ML-HSE06+D3 gives Ba16Te21S2O17 in P-1 a density of 5.90 g/cm³.

ML-r2SCAN predicts that Pt3Cr6VTiTa4 in R-3m has an interband ε2 (1.5 eV) of 39.8.

ML-r2SCAN predicts that skutterudite iridium triantimonide has a vibrational free energy (1000 K) of -418 meV/atom.

ML-r2SCAN predicts that Mo2Ba2N5 in Pmm2 has a permittivity at 633 nm (ε2) of 3.8.

ML-r2SCAN gives Hf4C2S in C2/m a reflectance (650 nm) of 46.7 %.

ML-r2SCAN gives AgCuTi in P4/nmm a daylight through a 10 nm film of 20.8 %.

ML-DD-RSH-CAM gives Sn replacing In (SnIn) in GaInBa2O5 in Imma (remark: further charges may be stable) a transition level below conduction band (+1/0) of 0.31 eV.

ML-r²SCAN+U predicts that the (001) surface of YPO3 in Pnma (from the bulk band edges) has an electron affinity of 1.57 eV.

ML-r2SCAN gives VSn6La17O36 in P1 a largest atomic moment of 1.55 μB.

ML-r²SCAN+rVV10 gives Sr3SnO(111) with an YH2(111) overlayer, fit 3 a shortest distance across of 2.26 Å.

ML-r²SCAN+rVV10 gives SnInAgSe4 in I-4 a hole mass (in the ab plane) of 0.78 m_e.

ML-r²SCAN+U predicts that Cu2SbF8 in P-3m1 has a spin polarisation at Fermi level of -97 %.